Estimates for ideal, clean interfaces

Within estimated r²SCAN+rVV10, the ThN(100)/Fe4N(110) interface is found to have a work of separation of 3.24 J/m².
P-3m1 Ta2C(0001) on Pa-3 PdSb2(111) was studied in estimated r²SCAN+rVV10, where its work of separation equals 3.32 J/m².
P6/mmm MgB2(10-10) on P42/mnm MnF2(101) was studied in estimated r²SCAN+rVV10 (remark: this method failed a lab check: work of separation), where its work of separation equals 1.57 J/m².
Within estimated r²SCAN+rVV10, K(110) bonded to Sr-terminated cubic perovskite-type SrVO3(001) (remark: this method has passed no lab check, and failed one on pairs that react) is found to have a work of separation of 0.28 J/m².
Within estimated r²SCAN+rVV10, the NbAs(001)/RbErS2(0001) interface (remark: this method failed a lab check: work of separation) is found to have a work of separation of 0.3 J/m².
the ScGe(010)/Ru2Si(100) interface was studied in estimated r²SCAN+rVV10, where its work of separation equals 4.03 J/m².
I4/m Nb4N5(001) on Fm-3m NdTe(100) was studied in estimated r²SCAN+rVV10, where its work of separation equals 1.46 J/m².
I-42m Cu2ZnGeS4(110) on Cmcm Gd3NbO7(100) was studied in estimated r²SCAN+rVV10, where its work of separation equals 1.37 J/m².